Estimated by a model fitted to DFT

LaPb3(100) [Pm-3m]/BaNb7O9(001) [P4/mmm] interface / ML-predicted r2SCAN+rVV10 / work of separation 1.17 J/m^2
RbDyS2(0001) [R-3m]/calcium cyanamide (01-12) [R-3m] interface / ML-predicted r2SCAN+rVV10 / work of separation 0.18 J/m^2
chromium aluminum carbide (0001) [P6_3/mmc]/Zr3O(0001) [R-3c] interface / ML-predicted r2SCAN+rVV10 / work of separation 4.82 J/m^2
aluminum nitride (0001)B [P6_3mc]/4H silicon carbide (0001)B interface / ML-predicted r2SCAN+rVV10 / work of separation 3.47 J/m^2
Pbam Ca2SnO4(101) on F-43m Li2AgSb(110) / ML-predicted r2SCAN+rVV10 / work of separation 1.2 J/m^2
ruthenium aluminide (110) [Pm-3m]/barium tungstate (112) [I4_1/a] interface / ML-predicted r2SCAN+rVV10 (remark: this method failed a lab check: work of separation) / work of separation 0.86 J/m^2
P63/mmc Ti2AlN(0001) on P4/mbm KAlF4(001) / ML-predicted r2SCAN+rVV10 (remark: this method failed a lab check: work of separation) / work of separation 0.24 J/m^2
Fm-3m Pt(100) on P63/mmc Co(0001) / ML-predicted r2SCAN+rVV10 / work of separation 4.73 J/m^2
calcium selenide (100) [Fm-3m]/germanium difluoride (100) [P2_12_12_1] interface / ML-predicted r2SCAN+rVV10 / work of separation 0.55 J/m^2
P21/m Nb2Se3(10-1) on F-43m GaSb(110) / ML-predicted r2SCAN+rVV10 (remark: this method failed a lab check: work of separation) / work of separation 0.3 J/m^2
aluminum diboride (0001) [P6/mmm]/Ti3Ge(101) [I-4] interface / ML-predicted r2SCAN+rVV10 / work of separation 4.71 J/m^2
Ba3P4(010) [Fdd2]/CsCuO(110) [Cmcm] interface / ML-predicted r2SCAN+rVV10 / work of separation 0.5 J/m^2
calcium metaborate (001) [Pbcn]/zinc telluride (110) [F-43m] interface / ML-predicted r2SCAN+rVV10 / work of separation 0.37 J/m^2
Ti2GaN(10-10) [P6_3/mmc]/lithium bromide (110) [Fm-3m] interface / ML-predicted r2SCAN+rVV10 (remark: this method failed a lab check: work of separation) / work of separation 0.44 J/m^2
strontium(001) deposited on nickel monosilicide (210) (MnP structure) / ML-predicted r2SCAN+rVV10 (remark: this method has passed no lab check, and failed one on pairs that react) / work of separation 2.23 J/m^2
Mo2GaC(0001) [P6_3/mmc]/praseodymium bromide (10-10) [P6_3/m] interface / ML-predicted r2SCAN+rVV10 (remark: this method failed a lab check: work of separation) / work of separation 0.97 J/m^2
palladium silicide (0001) [P-62m]/titanium diselenide (0001) [P-3m1] interface / ML-predicted r2SCAN+rVV10 / work of separation 1.04 J/m^2
C2/m As2Te3(100) on P4/mbm KAlF4(102) / ML-predicted r2SCAN+rVV10 / work of separation 0.17 J/m^2
RbErO2(10-14) [R-3m]/cesium tellurium chloride (110) [Fm-3m] interface / ML-predicted r2SCAN+rVV10 / work of separation 0.42 J/m^2
LuPd(100) [Pm-3m]/YPt3(111) [Pm-3m] interface / ML-predicted r2SCAN+rVV10 / work of separation 3.83 J/m^2
niobium carbide (100) [Fm-3m]/cobalt monosilicide (100) [P2_13] interface / ML-predicted r2SCAN+rVV10 / work of separation 2.85 J/m^2
Pd7Se4(110) [P2_12_12]/trinickel boride (010) [Pnma] interface / ML-predicted r2SCAN+rVV10 / work of separation 3.35 J/m^2
Fd-3m HfMo2(110) on Cmcm YSi(001) / ML-predicted r2SCAN+rVV10 / work of separation 3.02 J/m^2
cerium(001) deposited on C-terminated tungsten carbide (0001) (tungsten carbide structure) / ML-predicted r2SCAN+rVV10 (remark: this method has passed no lab check, and failed one on pairs that react) / work of separation 6.13 J/m^2
tetrapalladium sulfide (001) [P-42_1c]/dinickel germanide (100) [Pnma] interface / ML-predicted r2SCAN+rVV10 / work of separation 3.52 J/m^2
hafnium nitride (100) [Fm-3m]/RbNdS2(10-14) [R-3m] interface / ML-predicted r2SCAN+rVV10 (remark: this method failed a lab check: work of separation) / work of separation 0.78 J/m^2
indium(101) deposited on molybdenum disilicide (101) (molybdenum disilicide structure) / ML-predicted r2SCAN+rVV10 (remark: this method has passed no lab check, and failed one on pairs that react) / work of separation 1.7 J/m^2
Nb2AlC(0001) [P6_3/mmc]/aluminum(111) [Fm-3m] interface / ML-predicted r2SCAN+rVV10 / work of separation 3.87 J/m^2
tantalum disulfide (0001) [P6_3/mmc]/ThNi2(10-10) [P6/mmm] interface / ML-predicted r2SCAN+rVV10 / work of separation 2.64 J/m^2
platinum silicide (011) [Pnma]/copper cadmium germanium selenide (103) [I-42m] interface / ML-predicted r2SCAN+rVV10 (remark: this method failed a lab check: work of separation) / work of separation 1.07 J/m^2
NbPd3(001) [I4/mmm]/Ta2GaC(0001) [P6_3/mmc] interface / ML-predicted r2SCAN+rVV10 / work of separation 5.49 J/m^2
arsenic pentoxide (101) [P2_12_12_1]/silica(101) [P4_12_12] interface / ML-predicted r2SCAN+rVV10 / work of separation 1.14 J/m^2